# Surrogate-model predictions for possibly hypothetical materials

Calculations on Ta2Be2InAg3S10 (Cm, no. 8) with ML-DFT (r2SCAN) yield a polaron-renormalised hole mass of 1.34 mₑ. Calculations on SeF6 (P-3m1) with ML-r2SCAN+rVV10 and r2SCAN yield a polaron-renormalised hole mass of 18.0 mₑ. Calculations on SrEuCu2O4 (R-3m, no. 166) with ML-DFT (r2SCAN) yield a polaron-renormalised hole mass of 6.9 mₑ. Calculations on BiPS (P213, no. 198) with ML-DFT (r2SCAN) yield a polaron-renormalised hole mass of 0.48 mₑ. Calculations on Ga2S3 (Cc) with ML-DFT (r2SCAN) yield a polaron-renormalised hole mass of 2.05 mₑ. With ML-DFT (r2SCAN), we obtain for Pr2Se2S (Cmcm, no. 63) a polaron-renormalised hole mass of 0.72 mₑ. Calculations on Ra9Zr6Se14S7 (Pccm, no. 49) with ML-r2SCAN+rVV10 and r2SCAN yield a polaron-renormalised hole mass of 1.57 mₑ. With ML-DFT (r2SCAN), we obtain for neodymium tantalate (C2/c, no. 15) a polaron-renormalised hole mass of 6.4 mₑ. With ML-DFT (r2SCAN), we obtain for Li3AsO4 (Pmn21) a polaron-renormalised hole mass of 12.5 mₑ. With ML-DFT (r2SCAN), we obtain for Mg4V2O9 (P2221, no. 17) a polaron-renormalised hole mass of 15.1 mₑ. With ML-r2SCAN+rVV10 and r2SCAN, we obtain for NaBiSe2 (R-3m) a polaron-renormalised hole mass of 2.19 mₑ. Calculations on MgSnAsP (I212121, no. 24) with ML-r2SCAN+rVV10 and r2SCAN yield a polaron-renormalised hole mass of 0.358 mₑ. Calculations on TlIn3Cr2O8(OH)6 (P-1, no. 2) with ML-DFT (r2SCAN) yield a polaron-renormalised hole mass of 8.1 mₑ. With ML-r2SCAN+rVV10 and r2SCAN, we obtain for Ni2ScAlSe5 (Cmc21, no. 36) a polaron-renormalised hole mass of 1.28 mₑ. Calculations on Ag2CdZrSeO3 (Cm, no. 8) with ML-r2SCAN+rVV10 and r2SCAN yield a polaron-renormalised hole mass of 1.86 mₑ. Calculations on SrYScTe4 (P2/m, no. 10) with ML-r2SCAN+rVV10 and r2SCAN yield a polaron-renormalised hole mass of 0.41 mₑ. Calculations on ZnSc4As2O12 (I4/m, no. 87) with ML-DFT (r2SCAN) yield a polaron-renormalised hole mass of 6.8 mₑ. Calculations on molybdenum diphosphide (P21/c, no. 14) with ML-DFT (r2SCAN) yield a polaron-renormalised hole mass of 0.55 mₑ. With ML-r2SCAN+rVV10 and r2SCAN, we obtain for MgCdHg2S4 (C2221) a polaron-renormalised hole mass of 1.05 mₑ. Calculations on CaBiS2F (P4/nmm, no. 129) with ML-r2SCAN+rVV10 and r2SCAN yield a polaron-renormalised hole mass of 0.46 mₑ. Calculations on Y3TaTe10Au6 (Pm, no. 6) with ML-DFT (r2SCAN) yield a polaron-renormalised hole mass of 0.58 mₑ. Calculations on Y6Mo5O16 (P-43m, no. 215) with ML-DFT (r2SCAN) yield a polaron-renormalised hole mass of 6.7 mₑ. With ML-r2SCAN+rVV10 and r2SCAN, we obtain for K2PbHfS4 (C2/c, no. 15) a polaron-renormalised hole mass of 1.10 mₑ. Calculations on Ge2SnS6 (C2/c, no. 15) with ML-r2SCAN+rVV10 and r2SCAN yield a polaron-renormalised hole mass of 1.70 mₑ. With ML-r2SCAN+rVV10 and r2SCAN, we obtain for AgB3P2Se2 (P-4m2, no. 115) a polaron-renormalised hole mass of 0.58 mₑ. With ML-DFT (r2SCAN), we obtain for AgMg2AlS4 (P63mc, no. 186) a polaron-renormalised hole mass of 3.8 mₑ. Calculations on MgCdSn2P4 (I-4, no. 82) with ML-r2SCAN+rVV10 and r2SCAN yield a polaron-renormalised hole mass of 0.41 mₑ. Calculations on K2SnPt2S6 (Cc, no. 9) with ML-r2SCAN+rVV10 and r2SCAN yield a polaron-renormalised hole mass of 3.36 mₑ. With ML-DFT (r2SCAN), we obtain for silver cyanate (Pnnm, no. 58) a polaron-renormalised hole mass of 4.1 mₑ. Calculations on CaAl4As2O12 (I4/m, no. 87) with ML-DFT (r2SCAN) yield a polaron-renormalised hole mass of 8.2 mₑ. With ML-DFT (r2SCAN), we obtain for BaAlGeH (P3m1, no. 156) a polaron-renormalised hole mass of 0.59 mₑ. Calculations on Cd2HfSiAs4 (I-4) with ML-r2SCAN+rVV10 and r2SCAN yield a polaron-renormalised hole mass of 0.41 mₑ.